# Output of a DFT surrogate for known or invented materials (not calculations)

Q: What does an ML model of a dielectric-dependent hybrid with spin–orbit coupling give for Sr0.5Pb0.5Hf0.25Ti0.75O3/BaSnO3 on Sr0.5Pb0.5HfO3(001) (remark: this method failed a lab check)?
A: The valence band offset ΔEv (positive if lower in BaSnO3) is 1.35 eV.

Task: estimate the ML model of a dielectric-dependent hybrid with spin–orbit coupling result for BiAl0.75Sc0.25O3/NaSbO3 on SrTiO3(001) (remark: this method failed a lab check).
Answer: valence band offset ΔEv (positive if lower in NaSbO3) 1.51 eV

Task: estimate the ML model of a dielectric-dependent hybrid with spin–orbit coupling result for the LaLuO3/BaTiTe3 heterojunction, (001) orientation, at the in-plane lattice constant of Sr0.5Pb0.5Hf0.75Ti0.25O3 (remark: this method failed a lab check).
Answer: valence band offset ΔEv (positive if lower in BaTiTe3) -0.03 eV

Task: estimate the ML model of a dielectric-dependent hybrid with spin–orbit coupling result for the BaTixGe1−xO3 (x = 0.5)/BiAlxSc1−xO3 (x = 0.25) heterojunction, (001) orientation, at the in-plane lattice constant of SrZrO3 (remark: this method failed a lab check).
Answer: valence band offset ΔEv (positive if lower in BiAl0.25Sc0.75O3) -0.54 eV

Task: estimate the ML model of a dielectric-dependent hybrid with spin–orbit coupling result for the β-Ga2O3/β-(AlxIn1−x)2O3 (x = 0.75) heterojunction, (−201) orientation, at the in-plane lattice constant of β-AlGaO3 (remark: this method failed a lab check).
Answer: valence band offset ΔEv (positive if lower in β-Al1.5In0.5O3) -0.01 eV

Q: What does an ML model of a dielectric-dependent hybrid with spin–orbit coupling give for the K0.5Na0.5Ta0.75Sb0.25O3/Sr0.5Pb0.5Hf0.5Ti0.5O3 heterojunction, (001) orientation, at the in-plane lattice constant of NaSbO3 (remark: this method failed a lab check)?
A: The valence band offset ΔEv (positive if lower in Sr0.5Pb0.5Hf0.5Ti0.5O3) is -1.69 eV.

Task: estimate the ML model of a dielectric-dependent hybrid with spin–orbit coupling result for the PbZrxSn1−xO3 (x = 0.75)/BaZrxSn1−xO3 (x = 0.5) heterojunction, (001) orientation, at the in-plane lattice constant of Sr0.5Pb0.5HfO3 (remark: this method failed a lab check).
Answer: valence band offset ΔEv (positive if lower in BaZr0.5Sn0.5O3) 1.14 eV

Q: What does an ML model of a dielectric-dependent hybrid with spin–orbit coupling give for NaTa0.75Sb0.25O3/NaTa0.5Sb0.5O3 on LaScO3(001) (remark: this method failed a lab check)?
A: The valence band offset ΔEv (positive if lower in NaTa0.5Sb0.5O3) is 0.18 eV.

Q: What does an ML model of a dielectric-dependent hybrid with spin–orbit coupling give for Sr0.5Pb0.5ZrO3/SrZr0.75Ge0.25O3 on Ba0.5Sr0.5TiO3(001) (remark: this method failed a lab check)?
A: The valence band offset ΔEv (positive if lower in SrZr0.75Ge0.25O3) is 1.40 eV.

Task: estimate the ML model of a dielectric-dependent hybrid with spin–orbit coupling result for PbTiO3/La0.5Y0.5Al0.25Sc0.75O3 on LaScO3(001) (remark: this method failed a lab check).
Answer: valence band offset ΔEv (positive if lower in La0.5Y0.5Al0.25Sc0.75O3) 1.11 eV

Q: What does an ML model of a dielectric-dependent hybrid with spin–orbit coupling give for the PbSnxTi1−xO3 (x = 0.5)/SrSnO3 heterojunction, (001) orientation, at the in-plane lattice constant of SrZr0.5Ti0.5O3 (remark: this method failed a lab check)?
A: The valence band offset ΔEv (positive if lower in SrSnO3) is 1.43 eV.

Task: estimate the ML model of a dielectric-dependent hybrid with spin–orbit coupling result for the Ba0.5Sr0.5Sn0.25Ge0.75O3/AgNbO3 heterojunction, (001) orientation, at the in-plane lattice constant of SrTiO3 (remark: this method failed a lab check).
Answer: valence band offset ΔEv (positive if lower in AgNbO3) -0.72 eV